Estimated by a model fitted to DFT

We ran ML-HSE on Al on Sr's site next to Ca on Ti's site in tetragonal SrTiO3 [I4/mcm] and found that its pair binding energy for Fermi level at the host's own trapped hole's level (positive means attraction) is 0.64 eV.
When a fluorine–chlorine defect pair (F_i–Cl_i) in m-zirconium(IV) oxide is calculated with surrogate HSE, the pair binding energy for (Cl_i–F_i)¹⁺ formed from Cl_i¹⁺ + F_i⁰ (positive means attraction) is 1.02 eV.